ML estimates for real and hypothetical materials (not calculations).

Calculations on MnTi₂O₆ (C2/m, #12) with ML-r2SCAN+U yield a predicted dE_g^dir/d ln V of -4.29 eV.
With ML-r2SCAN+rVV10, we obtain for Ba2CaSnN (P4/mmm) a minimum unscreened plasma frequency of 2.11 eV.
With ML-r2SCAN, we obtain for La₁₀Mn₃Ga₉Co₃Cu₂ (R3m, #160) an imaginary part of the interband dielectric function at 5 eV of 7.38.
With ML-r2SCAN, we obtain for SrBe₂Si₂O₇ (Pnma, #62) a VB1–VB2 splitting of 0.000 eV.
With ML-r2SCAN, we obtain for Hf₁₅Si₂Sb₄Os₃ (I4/mcm, #140) a reflectivity at the dip of 44.0 %.
With ML-r2SCAN+SOC, we obtain for Cd₄O₃S (Pmn2₁, #31) a valence-band spin splitting of 0.05 meV.
Calculations on Sr₂Cu₃O₄F₂ (I4/mmm, #139) with ML-r2SCAN yield a specific heat capacity at constant volume cV (T = 298 K) of 0.502 kJ/(kg K).
With ML-r2SCAN, we obtain for YZrIr6B4 (Pmmm) a net spin moment of 0.000 μ_B/atom.